# Surrogate-model predictions

ML-r2SCAN+rVV10 run on Ag₄₁In₁₃Se₄₆ glass (remark: a learned potential made the glass) finished: gravimetric density = 6.85 g/cm^3
ML-r2SCAN+rVV10 run on amorphous Ta76Ti16Si8 oxide (remark: a learned potential made the glass) finished: gravimetric density = 6.64 g/cm^3
ML-r2SCAN+rVV10 run on amorphous Al41Si26La21Ni12 oxide (remark: a learned potential made the glass) finished: gravimetric density = 3.95 g/cm^3
ML-r2SCAN+rVV10 run on 73TiO₂-27ZrO₂ glass (mol%) (remark: a learned potential made the glass) finished: gravimetric density = 4.40 g/cm^3
ML-r2SCAN+rVV10 run on 35.1Ta₂O₅-24.3BaO-21.6TiO₂-18.9GeO₂ glass (mol%) (remark: a learned potential made the glass) finished: gravimetric density = 6.37 g/cm^3
ML-r2SCAN+rVV10 run on amorphous Ge36Ga17Sb14Te33 (remark: a learned potential made the glass) finished: gravimetric density = 5.51 g/cm^3
ML-r2SCAN meta-GGA run on amorphous Co60Hf24B10Si6 (remark: a learned potential made the glass) finished: gravimetric density = 10.67 g/cm^3
ML-r2SCAN+rVV10 run on Sb₅₅S₃₃Se₁₂ glass (remark: a learned potential made the glass) finished: gravimetric density = 4.93 g/cm^3